Approximate values: calculated results with some random noise added.

Entry for P4mm BaTiO3(100) on Fd-3m ZnCr2O4(100): approximate r2SCAN+rVV10 with HSE06 band edges conduction offset (film less substrate) = about -0.2 eV.
Using approximate PBE0, we find that the binding energy (positive if they attract) (Ti_Mg(+1) + H_i(-1) → Ti_Mg–H_i(0)) for the Ti_{Mg}–H_{i} pair in MgO is about 1.87 eV.
Property: segregation energy (from the interior of In0.25Ga0.75N); system: H as an interstitial at the interface of In0.25Ga0.75N on GaN(0001) (2.85×10¹⁴ per cm²); approximate r2SCAN value: about -0.02 eV.
Going by approximate HSE06, the transition level below conduction band (+1/0) for the F_{O}–v_{Mg} pair in MgO should be about 6.5 eV.
Density functional theory with approximate PBE0 puts the transition level above valence band (+1/-1) for the Ba_{Hf}–Nb_{Hf} pair in monoclinic HfO2 (remark: the host may rearrange around Ba_Hf–Nb_Hf(+1)) at about 1.78 eV.
The approximate r2SCAN number for the migration barrier (in all three dimensions) of migration of the Ni_{Cu}–v_{Cu} pair in Cu is 1.42 eV.
